| Crystal | Symmetry | System | Theory | Remark | Result |
|---|---|---|---|---|---|
| YBiW<sub>2</sub>O<sub>9</sub> | No. 15 | - | ML-r2SCAN | - | orientation-averaged linear expansion coefficient α(300 K) 8.1 10⁻⁶/K |
| Cd3TeSe2 | Fdd2 | - | ML-r2SCAN+rVV10 | - | modulus of elasticity in shear 14.0 GPa |
| TmOF | No. 129 | Zn<sub>Tm</sub> defect, growth conditions giving the lowest defect formation energy | ML-r2SCAN with HSE06 band edges | further charges may be stable | defect formation enthalpy with the Fermi energy at midgap 0.23 eV |
| Nb<sub>3</sub>B<sub>4</sub>(001) (Immm)/InGa<sub>3</sub>N<sub>4</sub>(010) (Cm) [wurtzite (11-20)] stack | - | - | ML-r2SCAN+rVV10 with HSE06 band edges | this method failed a lab check | barrier height Φ<sub>Bn</sub> 0.25 eV |